These calculated values have been blurred a little, so none is exact

| formula | space group | system | theory | remark | result |
|---|---|---|---|---|---|
| diamond | - | nearest-neighbor pair of O at a C site and Mg replacing a C atom | approximate HSE06 | - | location of ε(+2/+1) above the valence band edge 0.31 eV |
| orthorhombic Si2N2O | - | C atom occupying a N site next to the N vacancy | approximate HSE06 | C_N–v_N(+1) can rearrange into a lower defect; C_N–v_N can rearrange into a lower defect | transition level above valence band (+2/+1) 0.26 eV |
| polar orthorhombic HfO2 | - | complex of fluorine at an oxygen site and substitutional titanium on the hafnium sublattice | approximate HSE06 | - | energy of the +2/+1 transition above the valence band top 0.82 eV |
| rock-salt MgO | - | F in place of one O atom next to Ti substituting for Mg | approximate HSE06 | at or just beyond a band edge in HSE06 | transition level above valence band (0/-1) 6.63 eV |
| wurtzite AlN | - | substitutional Ca on the Al sublattice next to a Zr_Al substitution | approximate HSE06 | - | pair binding energy at total charge +1 0.22 eV |
| beta-Ga2O3 | C2/m | one Mg atom in place of a host Ga atom and the C_O substitutional defect side by side | approximate HSE06 | - | binding energy (positive if they attract) (C_O(+3) + Mg_Ga(-1) → C_O–Mg_Ga(+2)) 1.23 eV |
| c-BAs | - | Si_As substitutional defect immediately neighbouring a vacant B site | approximate HSE06 | at or just beyond a band edge in HSE06 | +1/0 ionization level above the VBM -0.22 eV |
| InGaZnO4 | P2/m | Co migration by the interstitial mechanism, ordered crystalline, charge +2, unpaired electrons: 3 | approximate r2SCAN | - | hopping barrier for long-range diffusion (along [0 1 0]) 0.58 eV |